# Output of a DFT surrogate for materials that may not exist

According to ML-DFT (r2SCAN), La$_{15}$FeCu$_6$Ni$_{16}$Pd (space group C2, #5) has a transverse elastic wave velocity v$_t$ of 1.67 km/s. According to ML-DFT (r2SCAN), Zn$_4$Ti$_3$Ru (space group Pmmm, #47) has an ε″ (interband, 1 eV) of 36.7. At the ML-hybrid DFT (HSE06) level, Ag$_2$HfP$_2$O$_6$ (space group C2/m, #12) shows a predicted minimum vertical band gap in the presence of SOC of 3.13 eV. At the ML-DFT (r2SCAN) level, BaOsMg (space group P2$_1$/m, #11) shows an unscreened Drude plasma energy of 2.68 eV. At the ML-r2SCAN+rVV10 level, Ca$_3$BiP (space group P6$_3$/mmc, #194) shows an electron effective mass in the ab plane of 0.229 m₀. According to ML-DFT (r2SCAN), GeO$_2$Cl$_2$ (space group Pnma, #62) has an equivalent Debye temperature for the first phonon frequency moment of 604 K. At the ML-r2SCAN+rVV10 shifted to the HSE06 gap level, Ba$_7$SI$_7$Cl$_7$F$_4$ (space group P4/nmm, #129) shows a direct absorption coefficient at 589 nm of 0.0 per μm. At the ML-r2SCAN+rVV10 level, InMnSb (space group P3m1, #156) shows a CIE L* of 81.5. At the ML-DFT (r2SCAN) level, CoNiAu$_6$ (space group P4/mmm, #123) shows a reflectance at a wavelength of 633 nm of 67.4 %. At the ML-DFT (r2SCAN) level, La$_6$MgZn$_4$CuRh$_3$ (space group Pbam, #55) shows a D(E$_F$) of 0.68 per eV per atom. At the ML-r2SCAN+SOC level, Ba$_8$Sn$_7$GeO$_{24}$ (space group Pba2, #32) shows a r2SCAN gap with SOC of 1.66 eV. At the ML-DFT (r2SCAN) level, SrSc2Sn2 (space group Pmmn) shows a lowest plasma frequency ω$_p$ of 0.85 eV. At the ML-r2SCAN+rVV10 level, amorphous Hf0.82Si0.13Ge0.05Ox (remark: a learned potential made the glass) shows a mean number of nearest neighbours around a cation of 5.97. At the ML-r2SCAN+rVV10 shifted to the HSE06 gap level, CsNaAg2Br4 (space group I222) shows a zero-frequency electronic birefringence Δn(0) of 0.081. At the ML-r2SCAN+SOC level, CaSnO3 (space group P21/c) shows a spin-orbit-induced spin splitting in the conduction band of 0.0 meV. According to ML-hybrid DFT (HSE06), RaCaTa$_2$O$_9$ (space group P$\bar{1}$, #2) has a refractive index n of 1.81.